Surrogate-model predictions

When a nearest-neighbor pair of Sc substituting for Hf and Ni substituting for Hf in o-HfO2 (Pca21) is calculated with ML-HSE06, the binding energy, neutral complex from neutral partners is 0.57 eV.

When one Cr atom in an interstitial position as a nearest neighbour of one Cl atom in place of a host O atom in corundum (Al2O3) is calculated with estimated HSE06, the binding energy (positive if they attract) (Cl_O(+1) + Cr_i(+1) → Cl_O–Cr_i(+2)) is -0.27 eV.